Surrogate-model predictions

At the surrogate HSE06 level, Mg on W's site next to interstitial H in bulk 2H-WS2 shows a binding energy (positive if they attract) (Mg_W(-3) + H_i(+1) → Mg_W–H_i(-2)) of 2.09 eV.

According to ML-predicted HSE06, Mg on Ti's site next to Si on Sr's site in tetragonal SrTiO3 [I4/mcm] has a binding energy with pair and constituents neutral of 5.01 eV.

According to ML-estimated HSE06, the nearest-neighbour configuration of substitutional As on the O site and the Cu_Mg substitutional defect in rock-salt MgO has a binding energy (positive if they attract) (As_O(0) + Cu_Mg(0) → As_O–Cu_Mg(0)) of 1.44 eV.

At the estimated HSE06 level, one Li atom in an interstitial position and substitutional P on the Si site side by side in β-Si3N4 [P63/m] (remark: shallow levels aren't counted) shows a transition level above valence band (+2/0) of 2.83 eV.